Learned estimates of DFT results for known or invented materials (not calculations)

| compound | symmetry | theory | efficiency of an ideal solar cell 0.5 μm thick by direct absorption [%] |
|---|---|---|---|
| triclinic K2NiSnSe4S | P1 | ML-r2SCAN+rVV10 shifted to the HSE06 gap | 21.9 |
| monoclinic Sr8NbV3Cu4O24 | C2/c | ML-r2SCAN+U shifted to the HSE06 gap | 19.6 |
| rhombohedral TaV2MoO6 | R3 | ML-r2SCAN+U shifted to the HSE06 gap | 13.5 |
| monoclinic K2NaZnSc5O10 | C2/c | ML-r2SCAN shifted to the HSE06 gap | 0.0 |
| triclinic NaAgSe2F11 | P-1 | ML-r2SCAN shifted to the HSE06 gap | 5.2 |
| orthorhombic CsK3NaCdAgCl8 | Immm | ML-r2SCAN+rVV10 shifted to the HSE06 gap | 0.0 |
| monoclinic Co2HfSnO6 | Cm | ML-r2SCAN+U shifted to the HSE06 gap | 0.6 |
| rhombohedral Ra4N2Cl5 | R-3 | ML-r2SCAN+rVV10 shifted to the HSE06 gap | 9.5 |
| monoclinic MgNb2Rh3Sn3 | Cc | ML-r2SCAN shifted to the HSE06 gap | 23.3 |
| hexagonal Am(CO3)F | P-62m | ML-r2SCAN shifted to the HSE06 gap | 1.7 |
| rhombohedral RbTl2InCl6 | R-3 | ML-r2SCAN+rVV10 shifted to the HSE06 gap | 0.0 |
| monoclinic C12H14Fe4O4Zn | C2/c | ML-r2SCAN+rVV10 shifted to the HSE06 gap | 1.3 |
| triclinic C7H9CuNO7P2 | P-1 | ML-r2SCAN+rVV10 shifted to the HSE06 gap | 0.2 |
| rhombohedral Ca3SnCl8 | R-3m | ML-r2SCAN+rVV10 shifted to the HSE06 gap | 0.0 |
| monoclinic Cd2Ge(As2O7)2 | C2/c | ML-r2SCAN shifted to the HSE06 gap | 0.1 |
| orthorhombic SrSn2F11 | Cmmm | ML-r2SCAN shifted to the HSE06 gap | 0.2 |